Values estimated by a neural network (not calculations).

CuMnRuMg (space group #216)
functional: ML-r2SCAN
Poisson's ratio: 0.316

Ni₄Fe₉O₁₇ (space group #5)
functional: ML-r2SCAN+rVV10
energetic preference for ferromagnetism over the lowest-lying alternative ordering: -221 meV per magnetic atom

EuHCl (space group P4/nmm)
functional: ML-r2SCAN
vibrational free energy at 600 K: -85 meV atom⁻¹

Cu2CdZnSe2S2 (space group Fmm2)
functional: ML-r2SCAN
vibrational free energy at 298 K: -29 meV atom⁻¹

SrHBr (space group C2/m)
functional: ML-r2SCAN shifted to the HSE06 gap + SOC
RI (long-wavelength limit): 1.85

GeBiS₅ (space group #12)
functional: ML-r2SCAN+U+rVV10
predicted minimum direct energy gap: 1.54 eV

AgNb₂Te₄ (space group #156)
functional: ML-r2SCAN+rVV10
maximum plasma frequency: 2.53 eV

LuVMo₂O₈ (space group #164)
functional: ML-r2SCAN
speed of sound (transverse waves): 2.60 km/s